At the ML-r2SCAN level, amorphous Zr64W30Si6 (remark: a learned potential made the glass) shows a formation energy of 0.10 eV/atom.